Estimates, from a fitted model

ML-estimated high-frequency dielectric constant:
Au1 Fe1 O3 is 7.4
GdAu2N3 is 11
Ho2 O7 Zr2 is 4.2
Hf3V2S8 (space group P63mc) is 8
Eu0.99La0.01O0.96 is 8
Rb3I2Br is 2.5